Machine-learning estimates, not calculations

With ML-estimated HSE06, we obtain for the nearest-neighbour pair of a vacancy left by a missing Al atom and Ge at a site normally held by Al in θ-Al2O3 (remark: shallow levels aren't counted) a -2/-4 level, VBM-referenced of 6.4 eV.

Calculations on the K-on-Si substitution paired with As substituting for Si at nearest-neighbour distance in 4H-SiC with estimated HSE06 (remark: shallow levels aren't counted) yield a location of ε(-1/-2) above the valence band edge of 1.82 eV.